Rough figures, taken from calculations and perturbed at random

| Formula | Symmetry | Case | Theory | Remark | Result |
|---|---|---|---|---|---|
| c-boron nitride | - | Si-for-B substitution paired with an O-for-N substitution | approximate hybrid DFT (HSE06) | - | E$_{bind}$ ((O$_{\mathrm{N}}$–Si$_{\mathrm{B}}$)$^{+2}$ formed from O$_{\mathrm{N}}^{+1}$ + Si$_{\mathrm{B}}^{+1}$, positive means attraction) -0.88 eV |
| m-hafnia | - | Li interstitial defect paired with an Al-for-Hf substitution | approximate hybrid DFT (HSE06) | - | E$_{bind}$ ((Al$_{\mathrm{Hf}}$–Li$_{\mathrm{i}}$)$^{+1}$ formed from Al$_{\mathrm{Hf}}^{0}$ + Li$_{\mathrm{i}}^{+1}$, positive means attraction) 0.86 eV |
| 4H-silicon carbide | P6$_3$mc, no. 186 | C-site vacancy paired with an Al-for-Si substitution | approximate hybrid DFT (HSE06) | - | E$_{bind}$ ((Al$_{\mathrm{Si}}$–V$_{\mathrm{C}}$)$^{+1}$ formed from Al$_{\mathrm{Si}}^{-1}$ + V$_{\mathrm{C}}^{+2}$, positive means attraction) 1.92 eV |
| θ-aluminum oxide | C2/m, no. 12 | N-for-O substitution paired with a N-for-O substitution | approximate hybrid DFT (HSE06) | - | E$_{bind}$ ((N$_{\mathrm{O}}$–N$_{\mathrm{O}}$)$^{+3}$ formed from N$_{\mathrm{O}}^{+1}$ + N$_{\mathrm{O}}^{+2}$, positive means attraction) 3.21 eV |
| hexagonal gallium(III) nitride | - | Li interstitial defect paired with an In-for-Ga substitution | approximate hybrid DFT (HSE06) | - | E$_{bind}$ (Fermi level in the middle of the gap, positive means attraction) -0.33 eV |
| alpha-quartz germania | - | H interstitial defect paired with a H interstitial defect | approximate hybrid DFT (HSE06) | - | E$_{bind}$ ((H$_{\mathrm{i}}$–H$_{\mathrm{i}}$)$^{+2}$ formed from H$_{\mathrm{i}}^{+1}$ + H$_{\mathrm{i}}^{+1}$, positive means attraction) -1.05 eV |
| diamond-cubic carbon | Fd$\bar{3}$m, no. 227 | Na$_{\mathrm{i}}$ migration, singly positive | approximate DFT (r2SCAN) | - | 3D migration barrier 2 eV |
| silicon-I | - | C at a substitutional site paired with C at a substitutional site | approximate hybrid DFT (HSE06) | - | E$_{bind}$ (neutral defects, positive means attraction) -1.17 eV |
| monoclinic zirconium dioxide | - | Ti-for-Zr substitution paired with a Ge-for-Zr substitution | approximate hybrid DFT (HSE06) | - | ε(+1/0) − E$_v$ 0.76 eV |
| bixbyite indium(III) oxide | - | Hf-for-In substitution paired with a C-for-O substitution | approximate hybrid DFT (HSE06) | C_O–Hf_In(+7) may not be converged; the host may rearrange around C_O–Hf_In(+5); C_O–Hf_In(+5) may not be converged | E$_c$ − ε(+7/+5) 1.31 eV |
| zinc-blende boron arsenide | F$\bar{4}$3m, no. 216 | Ta$_{\mathrm{i}}$ migration, net charge 0, unpaired electrons: 1 | approximate DFT (r2SCAN) | - | 3D migration barrier 3.42 eV |
| α-quartz SiO2 | P3221 | Ge on Si's site next to interstitial F | approximate hybrid DFT (HSE06) | Ge_Si–F_i can rearrange into a lower defect; F_i can rearrange into a lower defect | E$_{bind}$ ((Ge$_{\mathrm{Si}}$–F$_{\mathrm{i}}$)$^{0}$ formed from Ge$_{\mathrm{Si}}^{0}$ + F$_{\mathrm{i}}^{0}$, positive means attraction) 0.31 eV |
| HfZrO4 | Pc | Si on Hf's site next to a vacancy of Zr, an ordered alloy | approximate hybrid DFT (HSE06) | Si_Hf–v_Zr(-4) may not be converged; Si_Hf–v_Zr can rearrange into a lower defect; v_Zr can rearrange into a lower defect | E$_{bind}$ ((Si$_{\mathrm{Hf}}$–V$_{\mathrm{Zr}}$)$^{-4}$ formed from Si$_{\mathrm{Hf}}^{0}$ + V$_{\mathrm{Zr}}^{-4}$, positive means attraction) 2.15 eV |
| 2H-aluminum nitride | - | N interstitial paired with a S-for-N substitution | approximate hybrid DFT (HSE06) | the host may rearrange around S_N–N_i(-2) | ε(0/-2) − E$_v$ 4.11 eV |
| cubic gallium(III) arsenide | - | Si-for-Ga substitution paired with a Se-for-As substitution | approximate hybrid DFT (HSE06) | - | E$_{bind}$ ((Se$_{\mathrm{As}}$–Si$_{\mathrm{Ga}}$)$^{0}$ formed from Se$_{\mathrm{As}}^{+1}$ + Si$_{\mathrm{Ga}}^{+1}$ + 2 e⁻, positive means attraction) -0.06 eV |
| wurtzite ZnO | P63mc | Cu on Zn's site next to interstitial Zn | approximate hybrid DFT (HSE06) | - | E$_{bind}$ (Fermi level at the conduction band minimum, positive means attraction) 2.44 eV |
| ordered zinc-blende SiGe | F$\bar{4}$3m, no. 216 | Hf$_{\mathrm{i}}$ migration, net charge 0, unpaired electrons: 2 | approximate DFT (r2SCAN) | If the spin changes on the way, to 0 unpaired electrons, the barrier in HSE06 could be as low as 1.75 eV | 3D migration barrier 2.24 eV |
| beta-silicon nitride | - | Al-for-Si substitution paired with an Al-for-Si substitution | approximate hybrid DFT (HSE06) | - | ε(-1/-2) − E$_v$ 1.5 eV |
| wurtzite BeO | P63mc | B on Be's site next to a vacancy of Be | approximate hybrid DFT (HSE06) | - | ε(+2/+1) − E$_v$ 0.77 eV |